README: all listed values are machine-learned estimates of what the stated method would give and should not be cited as calculations or measurements. Some random noise has been added.

The entry for the Ga-on-Ge substitution sitting between the ZrMo2 film and the Ge(111) surface (remark: an idealized interface) records the ML-estimated r2SCAN dopant segregation energy (best interface site relative to the semiconductor interior, negative if the interface is preferred) as about -0.6 eV.
In ML-estimated r2SCAN, the best-site segregation energy (interface minus semiconductor interior) associated with the IrSn2/Si(110) interface with In on a host lattice site (remark: an idealized interface) is -1.9 eV.
This section concerns one Pt atom in an interstitial position at the interface that Si(110) forms with In (remark: an idealized interface), whose minimum segregation energy (interface minus semiconductor interior, at the most favourable site) in ML-estimated r2SCAN is about -2.28 eV.
For Fe at an interstitial site located at the Si(111)/LaSe boundary (remark: an idealized interface), we find the ML-estimated r2SCAN solute segregation energy (energy with the dopant at its preferred interface site less that with it in the semiconductor) to be -1.0 eV.
In the case of interstitial Nb located at the Si(110)/Ca5Ge3 boundary (remark: an idealized interface), the segregation energy (energy change on moving the dopant from inside the semiconductor to its most stable interface site) from ML-estimated r2SCAN is about -1.13 eV.
For the YGa6/Ge(001) interface with an extra Sc atom between lattice sites (remark: an idealized interface), the ML-estimated r2SCAN interfacial segregation energy is about -1.3 eV.
In ML-estimated r2SCAN, the bulk-to-interface segregation energy associated with an interstitial H atom at the boundary between SiGe(001) and a film of amorphous Ca0.8Ge0.2O1.2 (remark: an idealized interface; a learned potential made the glass) is -0.7 eV.
For the YGe/Si(111) heterointerface hosting interstitial Sc (remark: an idealized interface), the ML-estimated r2SCAN best-site segregation energy is about -1.62 eV.
